All values below are estimates from a machine-learned model of what the named method would give, not calculations or measurements. Some random noise has been added.

System: TiAl(101) on TaN-terminated Ta2N(11-21) with a sheet density of 1.4e15 N atoms per cm² where the two meet (remark: not checked against measurements); functional: ML-r²SCAN; relaxed work of separation (impurity left on the energetically preferred surface): about 2.6 J/m^2.
With the ML-r²SCAN functional, the interfacial work of separation for Ta-terminated Ta2B(001) covered first with Cl at 12.0 atoms per nm² and then with Ag(001) (remark: not checked against measurements) works out to about 0.2 J/m^2.
The ML-r2SCAN+rVV10 number for the impurity-modified work of separation of Bi(0001) on Al-terminated V2AlC(0001) with H at an areal density of 12.2 nm^-2 between them (remark: this method has passed no lab check, and failed one on pairs that react) is 0.39 J/m^2.
In this work, the interfacial work of separation for the Cu(111)/MgF2(100) stack with an amount of B equivalent to 0.60 ML between the layers (remark: not checked against measurements) at the ML-r²SCAN level is 0.07 J/m^2.
For W(110) on CaF2(111) with 1.3e15 F atoms per square centimetre between them (remark: this method failed a lab check: a work of adhesion's change between two substrates), ML-r2SCAN+rVV10 gives the separation energy per unit area (after relaxation, impurity kept on the side that minimizes the energy) as 0.6 J/m^2.
Note on Pt(001)/Re-terminated ReB2(0001) with 1.09 ML of B between film and substrate (remark: this method has passed no lab check, and failed one on pairs that react): relaxed work of separation (impurity left on the energetically preferred surface) with ML-r2SCAN+rVV10 is 4.7 J/m^2.
Modelling the Sn(100)/VC(001) stack with Cl impurities at 3.9e14 cm⁻² between the layers (remark: this method has passed no lab check, and failed one on pairs that react) with ML-r2SCAN+rVV10, one finds that the work of adhesion (energy per area to part the interface into relaxed surfaces, leaving the impurity where the energy is lower) is 0.6 J/m^2.
According to ML-r2SCAN+rVV10, the relaxed work of adhesion for Au(111) on TaSi2(11-21) with Cr impurities at 8.7e14 cm⁻² where the two meet (remark: this method has passed no lab check, and failed one on pairs that react) equals 3.5 J/m^2.
The relaxed work of adhesion for an overlayer of Ta(110) on Ni2Si(100) with 5.2e14 B atoms per square centimetre at the buried interface (remark: this method has passed no lab check, and failed one on pairs that react), according to ML-r2SCAN+rVV10, is 4.88 J/m^2.
